Estimated by a model fitted to DFT

ZnO, copper–carbon complex (Cu_Zn–C_i)
functional: surrogate HSE06
remark: shallow levels aren't counted
transition level above valence band (+2/+1): 0.96 eV

Ge, arsenic–sodium complex (As_Ge–Na_i)
functional: ML-estimated HSE06
remark: shallow levels aren't counted
transition level above valence band (+2/0): 0.54 eV

beta-Ga2O3, tellurium–manganese complex (Te_O–Mn_i)
functional: ML-estimated HSE06
remark: shallow levels aren't counted
transition level above valence band (+2/+1): 2.56 eV

ZnSe, lithium–silicon complex (Li_Zn–Si_Se)
functional: surrogate HSE06
remark: shallow levels aren't counted
transition level above valence band (+2/+1): 0.12 eV

4H-SiC, arsenic–iron complex (As_Si–Fe_i)
functional: surrogate HSE06
remark: shallow levels aren't counted
transition level above valence band (+2/+1): 1.52 eV

alpha-Al2O3 [R-3c], C on Al's site next to Sn on Al's site
functional: ML-estimated HSE06
remark: shallow levels aren't counted
transition level above valence band (0/-2): 5.32 eV

baddeleyite-type HfO2, sodium–vacancy complex (Na_Hf–V_O)
functional: estimated HSE06
remark: shallow levels aren't counted
transition level above valence band (-2/-3): 5.22 eV

ordered Hf0.5Zr0.5O2 [Pc, #7], lanthanum–vacancy complex (La_Hf–V_Zr), an ordered alloy
functional: ML-predicted HSE06
remark: shallow levels aren't counted
transition level above valence band (+1/0): 0.82 eV

hexagonal GeO2, boron–tantalum complex (B_Ge–Ta_Ge)
functional: surrogate HSE06
remark: shallow levels aren't counted
transition level above valence band (+1/0): 0.93 eV

cuprite Cu2O, potassium–yttrium complex (K_Cu–Y_Cu)
functional: ML-predicted HSE06
remark: shallow levels aren't counted
transition level above valence band (+2/+1): 1.26 eV

wurtzite GaN [P63mc], interstitial F next to interstitial Ga
functional: ML-estimated HSE06
remark: shallow levels aren't counted
transition level above valence band (+2/0): 2.57 eV

2H-WS2 [P63/mmc], Ba on W's site next to Nb on W's site
functional: estimated HSE06
remark: shallow levels aren't counted
transition level above valence band (-2/-3): 1.4 eV

alpha-quartz SiO2 [P3221], Lu on Si's site next to S on O's site
functional: ML-HSE06
remark: shallow levels aren't counted
transition level above valence band (+4/+3): 0.14 eV

HfSiO4 [I41/amd, #141], hafnium divacancy (V_Hf–V_Hf)
functional: ML-predicted HSE06
remark: shallow levels aren't counted
transition level above valence band (0/-2): 1.81 eV

InP, nitrogen–vacancy complex (N_P–V_P)
functional: ML-estimated HSE06
remark: shallow levels aren't counted
transition level above valence band (+1/-1): 1.07 eV

Si, substitutional phosphorus neighboring a vanadium interstitial
functional: ML-HSE06
remark: shallow levels aren't counted
transition level above valence band (+2/+1): 0.49 eV

anatase TiO2 [I41/amd, #141], sulfur–copper complex (S_O–Cu_i)
functional: ML-HSE06
remark: shallow levels aren't counted
transition level above valence band (+7/+5): 1.66 eV

wurtzite AlN [P63mc], Mo on Al's site next to Ta on Al's site
functional: ML-HSE06
remark: shallow levels aren't counted
transition level above valence band (+3/+2): 2.17 eV

baddeleyite (ZrO2), barium–strontium complex (Ba_Zr–Sr_Zr)
functional: surrogate HSE06
remark: shallow levels aren't counted
transition level above valence band (0/-2): 1.59 eV

β-Si3N4, gallium–oxygen complex (Ga_N–O_i)
functional: ML-estimated HSE06
remark: shallow levels aren't counted
transition level above valence band (-2/-4): 5.46 eV

rutile SnO2 [P42/mnm, #136], calcium–tantalum complex (Ca_Sn–Ta_Sn)
functional: ML-HSE06
remark: shallow levels aren't counted
transition level above valence band (0/-1): 0.85 eV

rhombohedral LaAlO3 [R-3c, #167], chlorine–molybdenum complex (Cl_O–Mo_La)
functional: ML-predicted HSE06
remark: shallow levels aren't counted
transition level above valence band (-1/-2): 5.17 eV

MgO, tin–zirconium complex (Sn_Mg–Zr_Mg)
functional: ML-estimated HSE06
remark: shallow levels aren't counted
transition level above valence band (-1/-2): 6.46 eV

zinc-blende SiGe [F-43m], O on Ge's site next to a vacancy of Si, an ordered alloy
functional: ML-estimated HSE06
remark: shallow levels aren't counted
transition level above valence band (0/-1): 0.6 eV

GaAs, magnesium–fluorine complex (Mg_Ga–F_i)
functional: estimated HSE06
remark: shallow levels aren't counted
transition level above valence band (0/-2): 0.57 eV

wurtzite BeO [P63mc, #186], lithium–silicon complex (Li_Be–Si_Be)
functional: ML-estimated HSE06
remark: shallow levels aren't counted
transition level above valence band (-1/-3): 8.92 eV

A-La2O3, vacancy–lithium complex (V_O–Li_i)
functional: ML-predicted HSE06
remark: shallow levels aren't counted
transition level above valence band (+1/-1): 4.75 eV

GaP, oxygen–yttrium complex (O_P–Y_Ga)
functional: ML-estimated HSE06
remark: shallow levels aren't counted
transition level above valence band (+1/0): 1.32 eV

2H-MoS2 [P63/mmc, #194], scandium–tungsten complex (Sc_Mo–W_Mo)
functional: ML-HSE06
remark: shallow levels aren't counted
transition level above valence band (-1/-2): 0.61 eV

h-BN [P63/mmc], F on N's site next to Si on B's site
functional: surrogate HSE06
remark: shallow levels aren't counted
transition level above valence band (0/-1): 4.07 eV

antiferrodistortive SrTiO3, arsenic–germanium complex (As_Sr–Ge_Sr)
functional: surrogate HSE06
remark: shallow levels aren't counted
transition level above valence band (-1/-3): 3.33 eV

InGaZnO4 [P2/m, #10], indium–sodium complex (In_O–Na_In), an ordered alloy
functional: ML-estimated HSE06
remark: shallow levels aren't counted
transition level above valence band (+2/+1): 1.52 eV